Estimates, from a fitted model

Columns: ML-estimated band gap [electronvolts]; ML-estimated thermal conductivity λ [W/(cm K)]; ML-estimated average volume per atom [Å³]; ML-estimated high-frequency relative permittivity
ZnPtCr₄S₈: 1.22 0.037 17.70 9.0
AlBiSeI₄: 1.62 0.0042 38.1 6.2
SmYO₃: 5.39 0.025 14.46 4.05
Na₂AgBiI₆: 1.84 0.0027 37.7 5.4
NaZn₂O₂: 2.91 0.046 12.71 3.74
Na₂AgGeSe₃: 2.10 0.0053 25.2 5.4
Rb₃BiS₃: 2.31 0.0063 33.6 4.07
Ag₂CdGeSSe₃: 1.66 0.0040 24.9 7.0